crystal; space group; functional; result
monoclinic La5Zn4Fe; P2_1/c, #14; ML-r²SCAN; d(log moment)/d(log volume) 1.0
monoclinic Mg4Al4O11; Pm, #6; ML-r2SCAN+SOC; conduction-band spin splitting 0 meV
monoclinic K11Rb2Ag2P7; P2_1/m, #11; ML-r2SCAN+rVV10; net magnetization 0.00 μB/atom
CaCo2(TeO4)2; R-3; ML-r2SCAN+U and HSE06; sub-gap reflectivity R 0.10